Values estimated by a neural network for materials that may not exist.

ML-r2SCAN+U run on monoclinic Al3SrV4O12 (#5) (remark: without LO-TO splitting) finished: maximum zone-center phonon frequency (no LO-TO splitting) = 796 cm-1
ML-r2SCAN+rVV10 run on tetragonal CdGeTe2 (#119) (remark: without LO-TO splitting) finished: maximum zone-center phonon frequency (no LO-TO splitting) = 157 cm-1
ML-r2SCAN+U run on tetragonal Sr2InO3F (#129) (remark: without LO-TO splitting) finished: maximum zone-center phonon frequency (no LO-TO splitting) = 653 cm-1
ML-r2SCAN meta-GGA run on triclinic ZrTi3S8 (#2) (remark: without LO-TO splitting) finished: maximum zone-center phonon frequency (no LO-TO splitting) = 388 cm-1
ML-r2SCAN meta-GGA run on BaSn(ScO3)2 (R-3) (remark: without LO-TO splitting) finished: maximum zone-center phonon frequency (no LO-TO splitting) = 640 cm-1
ML-r2SCAN meta-GGA run on C12H25NO5 (P1) (remark: without LO-TO splitting) finished: maximum zone-center phonon frequency (no LO-TO splitting) = 3144 cm-1
ML-r2SCAN+U run on monoclinic CsCrUO6 (#14) (remark: without LO-TO splitting) finished: maximum zone-center phonon frequency (no LO-TO splitting) = 972 cm-1
ML-r2SCAN meta-GGA run on triclinic AcMnAl3N5 (#1) (remark: without LO-TO splitting) finished: maximum zone-center phonon frequency (no LO-TO splitting) = 802 cm-1